Machine-learning estimates, not calculations

Calculations on Nb migration by the interstitial mechanism in SiC (F-43m) (3C, charge +4) with ML-estimated r²SCAN yield a migration barrier of 2.9 eV.
Calculations on the cobalt–lithium complex (Coᵢ–Li_Ga) in monoclinic gallium oxide with surrogate HSE yield an E_bind ((Li_Ga–Coᵢ)⁰ from Li_Ga⁻² + Coᵢ⁺², positive means attraction) of 2.59 eV.
Calculations on the yttrium–magnesium complex (Y_Zr–Mg_Zr) in m-zirconia with estimated HSE (remark: shallow levels aren't counted) yield an Ec − ε(-3/-1) of 3.51 eV.
With ML-predicted r²SCAN, we obtain for W migration by the interstitial mechanism in LiTaO3 (R3c) (rhombohedral, charge +2) a migration barrier of 2.24 eV.
Calculations on Be on Hf's site next to S on O's site in HfO2 (Pca21) with estimated HSE yield an E_bind ((Be_Hf–S_O)⁺⁴ from Be_Hf⁰ + S_O⁺⁴, positive means attraction) of 5.57 eV.
Calculations on Ga on O's site next to interstitial Cl in hexagonal La2O3 (P-3m1) with ML-predicted HSE yield an E_bind ((Ga_O–Clᵢ)⁻³ from Ga_O⁻² + Clᵢ⁻¹, positive means attraction) of 0.47 eV.
Calculations on the oxygen–tantalum complex (Oᵢ–Ta_In) in CuAu-type InGaAs₂ (atomically ordered alloy) with ML-estimated HSE (remark: shallow levels aren't counted) yield a donor ionization energy (0/+1) of 0.07 eV.
With surrogate HSE, we obtain for the scandium–boron complex (Sc_Zn–B_In) in InGaZnO₄ (IGZO) (P2/m, monoclinic) (atomically ordered alloy) an E_bind (Fermi energy at mid-gap, positive means attraction) of 0.26 eV.